Formula, Space group, System, Functional, Remark, Result
Ir1 O6 Sc1 Se1, "P321, #150", -, ML-r2SCAN+U and HSE06, -, clamped-ion dielectric permittivity ε(∞) 5.44
Sc3InN(110) (Pm-3m)/Cu2CdGeSe4(103) (I-42m) interface, -, -, ML-r2SCAN+rVV10 with HSE06 band edges, this method failed a lab check, φ_Bn 0.18 eV
B2 P1 S1, "P-3m1, #164", "(01-11) facet, from the bulk band edges", ML-r2SCAN, -, ionisation energy 5.35 eV
Cs3 S4 V1, "Pnma, #62", -, ML-r2SCAN+rVV10, -, shear modulus 8.0 GPa
Ge1 Ir1 Ta1, "P-62m, #189", "iridium–tantalum anti-site defect pair, charge: 0", ML-r2SCAN, -, energy cost of swapping two nearby atoms 1.88 eV
Al2 Se3, "Cc, #9", Zn_Al, ML-HSE06, further charges may be stable, acceptor ionization energy (0/-) 0.51 eV
Ag2 As1 Rb4 S8 V1, "F222, #22", -, ML-HSE06, -, estimated band gap E_g 2.26 eV
La16 Mo7 O48 Se1, "Cm, #8", -, ML-HSE06, -, estimated band gap E_g 4.78 eV
pirquitasite (Ag2ZnSnS4), "I-4, #82", Fe_Zn, ML-r2SCAN with HSE06 band edges, further charges may be stable, acceptor ionization energy (0/-) 1.97 eV
Be4 Ir1 Pd5, "P4/mmm, #123", (100) facet, ML-RPBE, -, E_ad of S using RPBE -1.78 eV
ordered Mg0.4Zn0.6Te, "C2, #5", -, ML-r2SCAN+rVV10, -, bulk modulus 45.8 GPa
Al5O3N3, Pmmn, (011) surface, ML-r2SCAN, -, surface energy γ 1.97 J/m2
Hf7SiO16, P-4m2, -, ML-r2SCAN, -, clamped-ion dielectric permittivity ε(∞) 4.49
a-Te0.66Si0.23Ti0.11O2, -, -, ML-r2SCAN+rVV10, a learned potential made the glass, Young's modulus of elasticity 51.9 GPa
Ca3 Ho2 O6, "I4/mmm, #139", -, ML-G0W0 with spin-orbit coupling, 4f levels left out, estimated band gap E_g 4.93 eV
two-layer YTe3, -, -, ML-r2SCAN+rVV10, this method failed a lab check, work of separation W_sep 0.380 J/m2